Predictions of a model fitted to DFT for known or invented materials:

According to ML-r²SCAN+rVV10, MgTi3ZnGa6Au (P-4m2) has a ΔE_f with SOC of -0.37 eV/atom.
According to ML-r²SCAN with spin–orbit coupling, monoclinic Cs3Ba2PaSe6 (C2/m, #12) has a valence-band spin-splitting strength α_v of 0.0000 eV Å.